| Compound | Theory | Remark | Result |
|---|---|---|---|
| Ti-doped Cu at 700 K | ML-DFT (r2SCAN) | - | grain boundary segregation free energy -0.43 eV |
| Si₂₆.₅Al₁₁.₉O₄₃.₁N₁₈.₅ glass | ML-DFT (r2SCAN) | a learned potential made the glass | formation energy per atom (ΔEf) -2.32 eV/atom |